Machine-learning estimates, not calculations

estimated HSE06 predicts that a single Ti atom replacing Si paired with the Ag-on-Si substitution at nearest-neighbour distance in 4H-SiC (remark: shallow levels aren't counted) has an energy of the -2/-3 transition above the valence band top of 2.37 eV.
ML-estimated HSE gives interstitial H next to interstitial vanadium (V, which isn't a vacancy) in θ-Al2O3 in C2/m (remark: shallow levels aren't counted) a transition level above valence band (+1/0) of 4.42 eV.